# Properties predicted by machine learning for possibly hypothetical materials

Calculations on rhombohedral magnesium cobalt oxide (Mg3Co2O6) in R3, rhombohedral (at 300 kelvin) with ML-r2SCAN+rVV10 yield a lattice thermal conductivity κl in the absence of isotopic disorder of 21.8 W/m·K.

With an ML model of a dielectric-dependent hybrid + spin-orbit coupling, we obtain for the interface of β-Ga2O3 with β-Ga1.75Al0.25O3 (substrate: β-Al0.25Ga1.75O3(−201)) (remark: this method failed a lab check) a barrier height for holes going from the first layer to the second layer of 0.02 eV.